Machine-learning estimates for possibly hypothetical materials (not first-principles results):

With ML-r2SCAN meta-GGA, we obtain for Ir$_{4}$Tb$_{3}$Y [Pm$\bar{3}$m] (remark: 4f moments left out) a net magnetization of 0.00 μ_B/atom.